Output of a DFT surrogate for real and hypothetical materials (not calculations).

Calculations on Pt2SiP in P3m1 with ML-DFT (r2SCAN) yield an unscreened plasma frequency of 5.59 eV.